A fitted model's guesses for possibly hypothetical materials (not calculations).

ML-r²SCAN predicts that Mg4Al2Cu3GeP4 in Pmmm has an imaginary dielectric function ε2 (interband only) at 2 eV of 8.9.

ML-r²SCAN gives Ba2AgGa4Al3 in P-4m2 an imaginary dielectric function ε2 (interband only) at 2 eV of 23.3.

ML-r²SCAN predicts that Au4IrGa5 in P4/mmm has an imaginary dielectric function ε2 (interband only) at 2 eV of 19.4.

ML-r2SCAN+rVV10 gives La3YSn7Sb10 in Cmc2_1 an imaginary dielectric function ε2 (interband only) at 2 eV of 27.9.

ML-r²SCAN predicts that Y2ScCuGa3Te2 in Amm2 has an imaginary dielectric function ε2 (interband only) at 2 eV of 18.2.

ML-r2SCAN+rVV10 gives Y6Bi2OSe3 in C2/m an imaginary dielectric function ε2 (interband only) at 2 eV of 7.1.

ML-r²SCAN gives Y6PtSe5 in C2/m an imaginary dielectric function ε2 (interband only) at 2 eV of 7.0.

ML-r2SCAN+rVV10 gives Nb3Al2 in P4/mbm an imaginary dielectric function ε2 (interband only) at 2 eV of 19.2.